crystal; theory; remark; formation energy [eV/atom]
amorphous Co70N19B11; ML-r2SCAN; a learned potential made the glass; 0.1
amorphous Co69B25Ta6; ML-r2SCAN; a learned potential made the glass; 0.0
non-crystalline silicon hafnium oxynitride (Si₀.₆₃Hf₀.₃₇O₁.₁₅N₀.₅₆₇); ML-r2SCAN+rVV10; a learned potential made the glass; -2.5
a-Ta₀.₇₄Si₀.₁₄B₀.₁₂; ML-r2SCAN; a learned potential made the glass; -0.2
amorphous Ge72Hf21Ta7 oxide; ML-r2SCAN+rVV10; a learned potential made the glass; -2.2
amorphous Nb54Si35Ga11; ML-r2SCAN; a learned potential made the glass; -0.4
non-crystalline Sn₀.₆₉In₀.₂₃Si₀.₀₈O₁.₈₉; ML-r2SCAN+rVV10; a learned potential made the glass; -1.8
non-crystalline Ta₀.₇₃H₀.₁₃Si₀.₀₇N₀.₀₇ (density 3.173 g/cm³); ML-r2SCAN+rVV10; a learned potential made the glass; 0.2
non-crystalline Sn₀.₄₂W₀.₂₆In₀.₂₁Al₀.₁₁O₂.₁; ML-r2SCAN+rVV10; a learned potential made the glass; -2.0
non-crystalline Ta₀.₄₇Si₀.₃₄Sr₀.₁₉O₂.₀₄; ML-r2SCAN+rVV10; a learned potential made the glass; -3.1
amorphous N86H14 at 3.004 g/cm³; ML-r2SCAN+rVV10; a learned potential made the glass; 0.2
non-crystalline Sc₀.₆₇Al₀.₃₃Ox; ML-r2SCAN+rVV10; a learned potential made the glass; -3.6
non-crystalline Ni₀.₅₆N₀.₂₃H₀.₂₁ (density 2.195 g/cm³); ML-r2SCAN+rVV10; a learned potential made the glass; 0.2
amorphous Si13Se69Te18; ML-r2SCAN+rVV10; a learned potential made the glass; -0.1
non-crystalline Zn₀.₇₂Sn₀.₁₅Ga₀.₁₃O₁.₂₁; ML-r2SCAN+rVV10; a learned potential made the glass; -1.7
non-crystalline Sn₀.₆₉In₀.₁₈Te₀.₁₃O₁.₉₁; ML-r2SCAN+rVV10; a learned potential made the glass; -1.7
non-crystalline B-Si-N (12 at.% Si and 10 at.% N, balance B, density 3.108 g/cm³); ML-r2SCAN+rVV10; a learned potential made the glass; 0.1
non-crystalline S₀.₃₆Nb₀.₃₅Se₀.₁₉Ta₀.₁; ML-r2SCAN+rVV10; a learned potential made the glass; -0.8
a-Zr₀.₃₉Mo₀.₂₅Ir₀.₂₁Hf₀.₁₅; ML-r2SCAN; a learned potential made the glass; -0.3
non-crystalline Mn₀.₇₃H₀.₂₇ (density 2.759 g/cm³); ML-r2SCAN+rVV10; a learned potential made the glass; 0.3
non-crystalline strontium lead oxynitride (Sr₀.₅₈Pb₀.₄₂O₀.₄₃₉N₀.₃₇₄); ML-r2SCAN+rVV10; a learned potential made the glass; -1.5
non-crystalline B-Si (45 at.% Si, balance B, density 2.279 g/cm³); ML-r2SCAN+rVV10; a learned potential made the glass; 0.3
non-crystalline N-C-Si (29 at.% C and 26 at.% Si, balance N, density 3.017 g/cm³); ML-r2SCAN+rVV10; a learned potential made the glass; -0.5
amorphous Ti69Nb31 oxide; ML-r2SCAN+rVV10; a learned potential made the glass; -3.1